Estimated by a model fitted to DFT

compound	system	theory	migration barrier [eV]
zinc-blende ZnS	Zn-vacancy-assisted migration of Zn-site Y, -1 charge state	surrogate DFT-r2SCAN	1.71